Estimated by a model fitted to DFT

{"compound": "P213 CoSi(100) on Pnma PbBr2(100)", "method": "ML-predicted r2SCAN+rVV10", "remark": "this method failed a lab check: work of separation", "W_sep [J m⁻²]": 0.8}
{"compound": "P63/mmc Re(10-10) on Cmcm Pd3Te2(110)", "method": "ML-predicted r2SCAN+rVV10", "W_sep [J m⁻²]": 3.2}
{"compound": "Ti3Al (0001) [P63/mmc]/Zr3Al3C5 (0001) [P63/mmc]", "method": "ML-predicted r2SCAN+rVV10", "W_sep [J m⁻²]": 3.1}
{"compound": "TiTc (100) [Pm-3m]/NbO (100) [Pm-3m]", "method": "ML-predicted r2SCAN+rVV10", "W_sep [J m⁻²]": 6.7}
{"compound": "Ho (10-10) [P63/mmc]/V5Si3 (110) [I4/mcm]", "method": "ML-predicted r2SCAN+rVV10", "W_sep [J m⁻²]": 3.6}
{"compound": "TlBr (110) [Pm-3m]/ZnGeP2 (101) [I-42d]", "method": "ML-predicted r2SCAN+rVV10", "W_sep [J m⁻²]": 0.6}
{"compound": "PdCoO2 (0001) [R-3m]/V6Si5 (110) [Ibam]", "method": "ML-predicted r2SCAN+rVV10", "W_sep [J m⁻²]": 5.1}
{"compound": "Co (0001) [P63/mmc]/MgF2 (110) [P42/mnm]", "method": "ML-predicted r2SCAN+rVV10", "remark": "this method failed a lab check: work of separation", "W_sep [J m⁻²]": 0.6}